Estimated by a model fitted to DFT

At the ML-r2SCAN+rVV10 level, a Pd(111) coating on cuprite-type Cu2O(111) (remark: this method failed a lab check: a work of adhesion's change between two substrates) shows a separation work of 2.2 J/m2. According to ML-r2SCAN+rVV10, I41/amd CaCrO4(101) on I-42d CdSnAs2(110) has an ideal work of separation (W_sep) of 0.55 J/m2. According to ML-r2SCAN+rVV10, the K(100)/Ca(100) interface has an ideal work of separation (W_sep) of 0.38 J/m2. According to ML-r2SCAN+rVV10, the RuP2(010)/Ca3VN3(010) interface has an ideal work of separation (W_sep) of 1.21 J/m2. At the ML-r2SCAN+rVV10 level, the FeNi3(111)/Ta5N6(0001) interface shows an ideal work of separation (W_sep) of 3.02 J/m2. According to ML-r2SCAN+rVV10, Fm-3m YH2(111) on R-3m GaGeTe(0001) (remark: this method failed a lab check: work of separation) has an ideal work of separation (W_sep) of 0.45 J/m2. At the ML-r2SCAN+rVV10 level, the Mo5Ge3(101)/Nb2GaC(0001) interface shows an ideal work of separation (W_sep) of 4.45 J/m2. According to ML-r2SCAN+rVV10, the Hf3Al3C5(0001)/HfSe2(0001) interface (remark: this method failed a lab check: work of separation) has an ideal work of separation (W_sep) of 1.33 J/m2. At the ML-r2SCAN+rVV10 level, Fm-3m ZrN(100) on Ibam Ti6Ge5(110) shows an ideal work of separation (W_sep) of 2.2 J/m2. According to ML-r2SCAN+rVV10, Im-3m W(110) on P6222 NbGe2(0001) has an ideal work of separation (W_sep) of 4.59 J/m2. At the ML-r2SCAN+rVV10 level, the GaSb(100)/NbFeSb(110) interface shows an ideal work of separation (W_sep) of 1.8 J/m2. According to ML-r2SCAN+rVV10, the Hf3Si2(110)/Mo5Ge3(101) interface has an ideal work of separation (W_sep) of 4.54 J/m2. At the ML-r2SCAN+rVV10 level, the PdGa(110)/Al4C3(0001) interface (remark: this method failed a lab check: work of separation) shows an ideal work of separation (W_sep) of 1.38 J/m2. At the ML-r2SCAN+rVV10 level, the TiC(100)/ZnSe2(110) interface (remark: this method failed a lab check: work of separation) shows an ideal work of separation (W_sep) of 0.9 J/m2. According to ML-r2SCAN+rVV10, the PtGe2(110)/CuAl2(110) interface has an ideal work of separation (W_sep) of 1.71 J/m2. At the ML-r2SCAN+rVV10 level, the HfGe2(001)/CaMoO4(001) interface (remark: this method failed a lab check: work of separation) shows an ideal work of separation (W_sep) of 1.03 J/m2.